| Crystal | Symmetry | Case | Functional | Result |
|---|---|---|---|---|
| BaPd2GaAl | P4/nmm | (001) surface | ML-RPBE | ΔE_CO* (RPBE) -0.70 eV |
| NiGe3 | P21 | (100) slab | an ML model of the study of adsorption in HSE06 (starting from r²SCAN's structures) | energy of hydrogen adsorption with the Heyd–Scuseria–Ernzerhof (HSE06) functional 0.06 eV |